Machine-learning estimates, not calculations

At the surrogate r2SCAN+rVV10 level, the orthorhombic Cu2SnTe3(010)/tetragonal HfO2(001) interface (remark: this method failed a lab check: work of separation) shows a work of separation per unit area of 0.28 J m⁻².
According to surrogate r2SCAN+rVV10, P-6m2 ZrTe(11-20) on Pnnm OsSb2(010) (remark: this method failed a lab check: work of separation) has a work of separation per unit area of 1.35 J m⁻².